# Machine-learning estimates for materials that may not exist

ML-r²SCAN run on Ac2Se3O12 (010) (Pbcn) finished: ionization potential = 7.86 eV
ML-r2SCAN with HSE06 band edges run on Fe2TiSi (Fm-3m), Al on Si's site (remark: further charges may be stable) finished: (0/-) charge transition level above the VBM = 0.03 eV
ML-r2SCAN+rVV10 with HSE06 band edges run on ZrGe(010) deposited on GaSb(110) (remark: this method failed a lab check) finished: Schottky barrier height for electrons = 0.47 eV
ML-r2SCAN+rVV10 run on CdCaGeS4 (Ama2) finished: shear modulus = 20.4 GPa
ML-r²SCAN run on PtSn2/Si(110) stack, with H segregated at the interface finished: interfacial energy per unit area (γ_int) = 0.65 J/m^2
ML-r2SCAN+U run on PuCoCdO6 (P-31c) (remark: without LO-TO splitting) finished: highest phonon wavenumber at q = 0 (without LO–TO splitting) = 720 cm-1
ML-r²SCAN run on TcCuY2Ba2 (R-3) finished: predicted E_gap = 0.00 eV
an ML model of the study of a defect (r2SCAN+rVV10, against HSE06's band edges) run on LiKSe (P4/nmm), As-on-Se substitution (remark: further charges may be stable) finished: ΔHf of the defect at EF = E_VBM + Eg/2 in its most favorable growth limit = 0.62 eV